Throughout this document, values are a machine-learned model's estimates of what the named functional would produce, not calculations or measurements. Some random noise has been added.

The predicted binding energy E_b (neutral pair from neutral constituents, > 0 is attractive) for ruthenium incorporated on the silicon sublattice adjacent to an aluminum interstitial defect in HfSiO4 (No. 141), using ML-predicted HSE, is 6.51 eV.
Going by ML-predicted r²SCAN, the segregation energy (minimum dopant energy over interface sites minus its energy within the semiconductor) for interstitial Cu at the boundary between Si(111) and a film of ScSi (CrB type) (remark: an idealized interface) should be about -1.09 eV.
For the F-S pair (F_O–S_O) in rutile titanium dioxide (P42/mnm), we find the ML-predicted HSE pair binding energy for neutral defects (positive = bound) to be -0.07 eV.
For the Sc_{Mo}–Cr_{Mo} pair in molybdenite (MoS2) (No. 194), the complex binding energy (neutral defects, positive means attraction) at the ML-predicted HSE level of theory is 0.55 eV.
The ML-predicted HSE result for the E_bind for neutral pair from neutral constituents (> 0 is attractive) of the W_Ge-Ti_i complex in diamond-cubic germanium (No. 227) is 2.44 eV.
Applied to a defect pair of an interstitial Pd atom and an interstitial Al atom in zinc-blende GaSb, ML-predicted HSE gives the complex binding energy (positive if bound) for neutral pair from neutral constituents as about 1.13 eV.
ML-predicted HSE puts the pairing energy (positive if bound) for neutral defects for a Zn–F defect pair (Zn_i–F_O) in wurtzite BeO (P6_3mc) at -0.2 eV.
For a Ti–Al defect pair (Ti_i–Al_Ce) in ceria (CeO2), ML-predicted HSE gives the complex binding energy (neutral defects, energy cost of separating the pair) as 3.0 eV.
For reference, the ML-predicted HSE capture energy (drop in energy on adding one neutral interstitial to the neutral cluster) for the N_i defect attached to the C4V complex in Si is about 2.2 eV.
The ML-predicted r²SCAN number for the segregation energy per atom (most stable interface position minus a position inside the semiconductor) of substitutional Te at the Ir$_2$Si/Si(111) interface (remark: an idealized interface) is about -1.7 eV.
The short answer is that the ML-predicted HSE Eb (energy cost of separating the pair) for neutral defects for the complex formed by F replacing O and Ge replacing La (FO–GeLa) in A-La2O3 is 1.01 eV.
Property: E_bind (neutral pair from neutral constituents, energy released on pairing); system: a substitutional As dopant adjacent to vanadium at an interstitial site in diamond cubic Si (Fd3̄m); ML-predicted HSE value: 0.3 eV.
According to ML-predicted HSE, the sequential binding energy (energy with which the preformed neutral cluster holds one further neutral interstitial) for one Zn atom in an interstitial position bound to a cluster of three As substituted next to a vacancy in diamond cubic Si (Fd-3m) equals 4.2 eV.
If ML-predicted r²SCAN+rVV10 is used for an overlayer of Cu(111) on HfSiO$_4$(100) with Mn at 2.6 atoms per nm² at the buried interface (remark: this method failed a lab check: a work of adhesion's change between two substrates), the resulting relaxed separation energy per unit area is about 1.0 J m-2.
